Product: Te<sub>4</sub>MnB<sub>3</sub>NH<sub>7</sub>O<sub>4</sub>
ML-estimated volume per atom: 15.71 Å³
Product: CuPbO<sub>3</sub>
ML-estimated thermal conductivity: 2.6 W/m·K
Product: Tb1.8Dy0.2Ni0.9Si2.94
ML-estimated Debye temperature: 370 kelvin
Product: Be<sub>0.142</sub>Al<sub>0.9088</sub>Cu<sub>0.5898</sub>Pt<sub>2.3594</sub>
ML-estimated elastic constant C44: 98 GPa
Product: CuIn0.9Zn0.1Te2 (I-42d)
ML-estimated band gap: 1.07 electron-volts
Product: CsY<sub>3</sub>ICl<sub>9</sub>
ML-estimated thermal conductivity: 0.8 W/m·K
Product: Cu<sub>85</sub>S<sub>15</sub>
ML-estimated H_V: 1.69 GPa
Product: Rb<sub>5</sub>SiP<sub>3</sub>
ML-estimated thermal conductivity: 0.9 W/m·K
Product: hexagonal SnBi (P6<sub>3</sub>/mmc)
ML-estimated H_V: 0.67 GPa
Product: La<sub>0.1</sub>Zn<sub>0.9</sub>O
ML-estimated band gap: 4.18 electron-volts
Product: Mg<sub>0.95</sub>Ag<sub>0.05</sub>
ML-estimated thermal conductivity: 140 W/m·K
Product: YSiRu
ML-estimated Debye temperature: 580 kelvin
Product: Sc2BiI9
ML-estimated thermal conductivity: 0.44 W/m·K
Product: FeSnTe3
ML-estimated highest phonon frequency: 219 wavenumbers
Product: TeS
ML-estimated band gap: 1.29 electron-volts
Product: Nb<sub>0.8</sub>Hf<sub>0.2</sub>As
ML-estimated lattice component of the thermal conductivity: 8.8 W/(m K)